Machine-learning estimates, not calculations

| Compound | Method | Ideal work of separation (W_sep) [J/m2] |
|---|---|---|
| F-43m BP(110) on Pnma SnSe(100) | surrogate r2SCAN+rVV10 | 0.8 |